Neural-network predictions:

a-Te-S-Ge-Si-As (23 at.% S, 20 at.% Ge, 15 at.% Si and 7 at.% As, balance Te) by ML-r2SCAN+D3 (remark: a learned potential made the glass) => formation energy per atom (ΔE_f) -0.14 eV/atom
LaAg2GaF8 [P2/m] by ML-DFT-r2SCAN => B_0 53 GPa